Every entry in this file is a machine-learned estimate of what the listed functional would return, not a calculated or measured result. Some random noise has been added.

For the Nb(110)/V2C(111) (ζ-Fe2N structure) interface after the addition of Zr impurities at 1.2e15 cm⁻² (remark: this method has passed no lab check, and failed one on pairs that react), the work of separation expected from ML-predicted r2SCAN+rVV10 is 3.37 J/m2.
The binding energy (separated minus paired, all defects neutral) that ML-predicted HSE06 assigns to the nearest-neighbour configuration of Mo at a site normally held by Al and one Re atom in place of a host Al atom in wurtzite AlN is 1.09 eV.
Within the ML-predicted HSE06 approximation, the pair binding strength (energy by which the neutral pair lies below its separate neutral constituents) for Si (Fd-3m) with a single Li interstitial sitting right next to the Pd_i defect takes the value 0.75 eV.
For CoAl(110) deposited over 0.50 ML of B on rutile-type TiO2(101) (remark: not checked against measurements), the ML-predicted r2SCAN film-substrate work of separation (including relaxation, with the impurity remaining on the surface where it is more stable) is 1.7 J/m².
For the relaxed film-substrate work of separation for the Rh(111)/rock salt-type MgO(110) boundary decorated with N at a dose of 4.0e14 cm^-2 (remark: not checked against measurements), the ML-predicted r2SCAN value is 1.3 J/m².
The ML-predicted r2SCAN data give the dopant segregation energy for an interstitial Fe atom sitting between the Lu (hcp) film and the Si(001) surface (remark: an idealized interface) as about -2.61 eV.
The ML-predicted HSE06 functional places the neutral complex binding energy for the 1NN complex of the O vacancy with H occupying one O site in SnO (P4/nmm) at 0.42 eV.
